Estimated by a model fitted to DFT

Q: What does ML-predicted r²SCAN+rVV10 give for Fm-3m LiF(100) on P4/nmm PbClF(001)?
A: The W_sep is 0.2 J m⁻².

Task: estimate the ML-predicted r²SCAN+rVV10 result for P6/mmm NbAu2(10-10) on I41md TaP(103).
Answer: W_sep 3.9 J m⁻²

Q: What does ML-predicted r²SCAN+rVV10 give for NbRu(101) [P4/mmm] on Pt6Si5(001) [P21/m]?
A: The W_sep is 4.2 J m⁻².

Q: What does ML-predicted r²SCAN+rVV10 give for TiRu(110) [Pm-3m] on SrY2O4(001) [Pnma] (remark: this method failed a lab check: work of separation)?
A: The W_sep is 1.8 J m⁻².

Task: estimate the ML-predicted r²SCAN+rVV10 result for ThGe(100) [Fm-3m] on Ga2O3(100) [C2/m] (remark: this method failed a lab check: work of separation).
Answer: W_sep 0.9 J m⁻²

Task: estimate the ML-predicted r²SCAN+rVV10 result for Pt3Te4(0001) [R-3m] on CoAl(110) [Pm-3m].
Answer: W_sep 1.5 J m⁻²

Q: What does ML-predicted r²SCAN+rVV10 give for P41212 TeO2(110) on P-3m1 Nd2O2S(0001)?
A: The W_sep is 0.9 J m⁻².

Q: What does ML-predicted r²SCAN+rVV10 give for Ag(110) [Fm-3m] on AuBr(001) [P42/ncm] (remark: this method failed a lab check: work of separation)?
A: The W_sep is 0.6 J m⁻².

Task: estimate the ML-predicted r²SCAN+rVV10 result for FePt(101) [P4/mmm] on ZnF2(101) [P42/mnm] (remark: this method failed a lab check: work of separation).
Answer: W_sep 1.5 J m⁻²

Q: What does ML-predicted r²SCAN+rVV10 give for Au(100) [Fm-3m] on WSe2(0001) [P63/mmc] (remark: this method failed a lab check: work of separation)?
A: The W_sep is 0.8 J m⁻².

Task: estimate the ML-predicted r²SCAN+rVV10 result for P42/mnm CrO2(100) on I4/mcm Zr2Si(101).
Answer: W_sep 3.5 J m⁻²

Task: estimate the ML-predicted r²SCAN+rVV10 result for Mo2GaC(0001) [P63/mmc] on Fe3O4(111) [Fd-3m].
Answer: W_sep 3.6 J m⁻²

Q: What does ML-predicted r²SCAN+rVV10 give for Pm-3m Cu3Au(111) on Fm-3m ZrN(100)?
A: The W_sep is 2.2 J m⁻².

Q: What does ML-predicted r²SCAN+rVV10 give for ScPd3(110) [Pm-3m] on YGe3(021) [Cmcm]?
A: The W_sep is 3.1 J m⁻².

Task: estimate the ML-predicted r²SCAN+rVV10 result for YMg(100) [Pm-3m] on Ta5B6(010) [Cmmm].
Answer: W_sep 3.6 J m⁻²

Q: What does ML-predicted r²SCAN+rVV10 give for Fm-3m Al(110) on C2/c Cu6Sn5(001)?
A: The W_sep is 1.9 J m⁻².

Task: estimate the ML-predicted r²SCAN+rVV10 result for P63/mmc Nb2AlC(0001) on Fm-3m ThN(100).
Answer: W_sep 2.8 J m⁻²

Q: What does ML-predicted r²SCAN+rVV10 give for Ta2O5(110) [C2/c] on La2O3(0001) [P-3m1]?
A: The W_sep is 1.5 J m⁻².

Q: What does ML-predicted r²SCAN+rVV10 give for Nb5Si3(100) [I4/mcm] on Au(111) [Fm-3m]?
A: The W_sep is 3.5 J m⁻².

Task: estimate the ML-predicted r²SCAN+rVV10 result for LaCuO2(11-20) [R-3m] on RbLuO2(0001) [R-3m].
Answer: W_sep 0.5 J m⁻²

Q: What does ML-predicted r²SCAN+rVV10 give for Y5Si3(10-10) [P63/mcm] on WTe2(001) [Pmn21]?
A: The W_sep is 1.5 J m⁻².

Task: estimate the ML-predicted r²SCAN+rVV10 result for I4/m Ti5Te4(110) on Fm-3m SnTe(100) (remark: this method failed a lab check: work of separation).
Answer: W_sep 0.4 J m⁻²

Q: What does ML-predicted r²SCAN+rVV10 give for TaO2(101) [P42/mnm] on KPrS2(10-14) [R-3m] (remark: this method failed a lab check: work of separation)?
A: The W_sep is 0.6 J m⁻².

Task: estimate the ML-predicted r²SCAN+rVV10 result for I4/mmm VNi3(112) on P3112 V6C5(0001).
Answer: W_sep 5.6 J m⁻²